Estimates, from a fitted model

Table. ML-estimated unit-cell parameter c [Å].
rhombohedral F6 Ge1 Hg1 (No. 148) is 11.87
ScBi2BrO4 (P4/mmm) is 8.89
tetragonal F1 Ir4 K2 O10 Sc1 (No. 87) is 6.87
trigonal Co1 H2 S2 (No. 164) is 5.95
La0.008O4P0.006V0.994Y0.992 (I41/a) is 11.44
hexagonal Na0.456Ag0.684Mg1.83Al4.74Si1.23O12 (No. 176) is 10.30
hexagonal Er1 Ge6 Nb6 (No. 191) is 7.19
tetragonal Ga1 Lu1 Zr1 (No. 139) is 10.79
rhombohedral Rb3 Sb2 Si3 (No. 166) is 14.99
Ba2.3Sr0.7V2O8 (R-3m) is 20.07
tetragonal Eu1 O1 Se1 Zn1 (No. 129) is 10.34
tetragonal Cr1 Cu2 O2 S2 Sr2 (No. 139) is 18.76
Mg3Al8Ge6Fe (P-62m) is 6.61
hexagonal Be2 Mn1 (No. 194) is 4.363
hexagonal Ho2.4Dy0.6Mg0.5SiS7 (No. 173) is 6.35
tetragonal EuCu1.32Ag0.44As2 (No. 139) is 12.07
RbBi (I41/acd) is 12.71
rhombohedral Ag7 P3 (No. 146) is 7.67
Fe1.79Al0.21Mn0.03S3O12 (R-3) is 18.40
hexagonal Al43 Sc6 Tc4 (No. 193) is 8.67
trigonal As2 Au1 Y1 Zn1 (No. 164) is 6.77
tetragonal CeFe1.83Ni0.17Si2 (No. 139) is 10.50
tetragonal Li1 O1 Zn1 (No. 139) is 7.02
hexagonal V0.3Zr0.7B2 (No. 191) is 4.387
tetragonal In2 N1 Zn4 (No. 141) is 16.41
tetragonal As2 Dy1 Pd4 (No. 136) is 4.786
hexagonal Ta0.0701Ti0.8059Fe1.914Mo0.21 (No. 194) is 8.67
tetragonal I4 Zr1 (No. 141) is 11.36
trigonal Hg0.95Cd0.05S (No. 152) is 9.97
rhombohedral Li0.7Na0.3NbO3 (No. 148) is 17.00
hexagonal Dy1 Pd1 Te1 (No. 189) is 5.45
tetragonal Ge2 Mn2 O1 S6 Zn1 (No. 113) is 7.88